Crystal & Symmetry & Method & Imaginary part of the dielectric constant due to interband transitions at 0.5 eV \\
\hline
BiSnSe & I4/mmm & ML-r2SCAN+rVV10 & 40 \\
YbBe$_2$Si$_2$ & I4/mmm & ML-r2SCAN meta-GGA & 34 \\